Estimated by a model fitted to DFT

According to ML-predicted r2SCAN+rVV10, TiSe2(0001)/IrSi(010) has a work of separation (WoS) of 1.3 J/m^2.

At the ML-predicted r2SCAN+rVV10 level, TiRe(100)/Na3OCl(100) (remark: this method failed a lab check: work of separation) shows a work of separation (WoS) of 2.2 J/m^2.

At the ML-predicted r2SCAN+rVV10 level, Zr5Te6(10-10)/Rh(111) shows a work of separation (WoS) of 3 J/m^2.

At the ML-predicted r2SCAN+rVV10 level, trigonal GeO2(01-11)/CuGaTe2(110) shows a work of separation (WoS) of 1 J/m^2.

According to ML-predicted r2SCAN+rVV10, FeB(110)/CaCl2(100) (remark: this method failed a lab check: work of separation) has a work of separation (WoS) of 0.5 J/m^2.

At the ML-predicted r2SCAN+rVV10 level, R-3m MgCN2(01-12) on P42/mnm GeO2(110) shows a work of separation (WoS) of 0.7 J/m^2.

At the ML-predicted r2SCAN+rVV10 level, Ge2ON2(110)/ZnPdF6(01-12) shows a work of separation (WoS) of 1.1 J/m^2.

At the ML-predicted r2SCAN+rVV10 level, AlSb(100)/Ba3TiS5(001) shows a work of separation (WoS) of 1.3 J/m^2.

At the ML-predicted r2SCAN+rVV10 level, Co2MnGa(100)/MgAl2C2(0001) (remark: this method failed a lab check: work of separation) shows a work of separation (WoS) of 3.1 J/m^2.

At the ML-predicted r2SCAN+rVV10 level, Ir3Si(101)/ScAs(100) shows a work of separation (WoS) of 2.7 J/m^2.

At the ML-predicted r2SCAN+rVV10 level, ScN(001) covered by W(110) (remark: this method failed its lab check) shows an interfacial cleavage energy of 2.4 J/m^2.

According to ML-predicted r2SCAN+rVV10, LiO(10-12)/HoNiSb(110) has a work of separation (WoS) of 3.3 J/m^2.

At the ML-predicted r2SCAN+rVV10 level, PtCoO2(0001)/Nb3Sn(111) shows a work of separation (WoS) of 5.9 J/m^2.

At the ML-predicted r2SCAN+rVV10 level, InBi(001)/hexagonal Co(0001) shows a work of separation (WoS) of 1.2 J/m^2.

According to ML-predicted r2SCAN+rVV10, Pm-3m LaPb3(110) on Pbam Pb3O4(100) (remark: this method failed a lab check: work of separation) has a work of separation (WoS) of 2.1 J/m^2.

At the ML-predicted r2SCAN+rVV10 level, CuAl2(211)/PbSe(100) (remark: this method failed a lab check: work of separation) shows a work of separation (WoS) of 0.9 J/m^2.